Estimates for ideal, clean interfaces

| Compound | Method | Remark | Work of separation [J/m^2] |
|---|---|---|---|
| Cmcm Pd3Te2(010) on Pm-3m LaAlO3(110) | ML-r2SCAN+rVV10 | this method failed a lab check: work of separation | 0.8 |
| Pnnm NiSb$_{2}$ (010) on P4/nmm LaCuOSe (101) | ML-r2SCAN+rVV10 | this method failed a lab check: work of separation | 0.7 |
| Fm-3m VN(100) on P63/mcm Zr5Al3C(10-10) | ML-r2SCAN+rVV10 | - | 2.6 |
| P6$_{3}$/mmc Mg (0001) on I4/mcm CsN$_{3}$ (100) | ML-r2SCAN+rVV10 | this method failed a lab check: work of separation | 0.4 |
| P4/nmm HfSiS (001) on P4/nmm ZrSiS (001) | ML-r2SCAN+rVV10 | - | 1.3 |
| P6$_{3}$/mmc Ru (0001) on I4$_{1}$/amd GdVO$_{4}$ (100) | ML-r2SCAN+rVV10 | this method failed a lab check: work of separation | 1.2 |
| F$\bar{4}$3m TiNiSn (110) on F$\bar{4}$3m SiC (111)B | ML-r2SCAN+rVV10 | - | 3.4 |
| P$\bar{4}$2$_{1}$c Pd$_{4}$Se (001) on Fm$\bar{3}$m Rb$_{2}$SnCl$_{6}$ (100) | ML-r2SCAN+rVV10 | this method failed a lab check: work of separation | 0.5 |
| P4/nmm InBi (001) on R$\bar{3}$m Ti$_{5}$Al$_{2}$C$_{3}$ (0001) | ML-r2SCAN+rVV10 | - | 2.6 |
| I4$_{1}$md TaAs (103) on R3c Ag$_{3}$AsS$_{3}$ (11$\bar{2}$0) | ML-r2SCAN+rVV10 | this method failed a lab check: work of separation | 1 |
| I4/mmm In (001) on Pnma Co$_{2}$Si (001) | ML-r2SCAN+rVV10 | - | 2.3 |
| Pc Ag2ZnSiS4(010) on R-3 YI3(0001) | ML-r2SCAN+rVV10 | - | 0.3 |
| R$\bar{3}$m PdCoO$_{2}$ (01$\bar{1}$2) on R$\bar{3}$m CuAlO$_{2}$ (11$\bar{2}$0) | ML-r2SCAN+rVV10 | this method failed a lab check: work of separation | 1.4 |
| C2/c LaNbO4(22-1) on R-3m RbDyO2(10-14) | ML-r2SCAN+rVV10 | - | 1.1 |
| P2$_{1}$3 RhSi (100) on P6/mmm SrPd$_{5}$ (0001) | ML-r2SCAN+rVV10 | - | 3.4 |
| Fm-3m Pb(100) on I4/mmm Th2N2Te(101) | ML-r2SCAN+rVV10 | this method failed a lab check: work of separation | 0.7 |
| Cmcm CaPtO$_{3}$ (110) on R$\bar{3}$m Bi$_{2}$Se$_{3}$ (0001) | ML-r2SCAN+rVV10 | - | 0.4 |
| Cu (111)/rhombohedral oxyfluoride-type YOF (0001) | ML-r2SCAN+rVV10 | this method failed a lab check: a work of adhesion's change between two substrates | 0.5 |
| Cmcm ZrTe$_{5}$ (010) on P6$_{2}$22 TaGe$_{2}$ (10$\bar{1}$1) | ML-r2SCAN+rVV10 | - | 1 |
| P$\bar{6}$2m TaN (10$\bar{1}$0) on Pnma Pt$_{2}$Ge$_{3}$ (100) | ML-r2SCAN+rVV10 | - | 3.2 |
| Fdd2 Y$_{3}$Ge$_{5}$ (011) on Fm$\bar{3}$m AgBr (100) | ML-r2SCAN+rVV10 | this method failed a lab check: work of separation | 1.1 |
| P6$_{3}$/mmc WSe$_{2}$ (0001) on P$\bar{3}$m1 CaCd$_{2}$P$_{2}$ (0001) | ML-r2SCAN+rVV10 | - | 0.5 |
| Cmcm Sr$_{2}$Ta$_{2}$O$_{7}$ (010) on Fd$\bar{3}$m ZnAl$_{2}$O$_{4}$ (100) | ML-r2SCAN+rVV10 | - | 1.3 |
| P$\bar{4}$m2 AlInAs$_{2}$ (001) [zincblende (100)] on I$\bar{4}$2m Cu$_{2}$CdSiTe$_{4}$ (001) | ML-r2SCAN+rVV10 | - | 0.7 |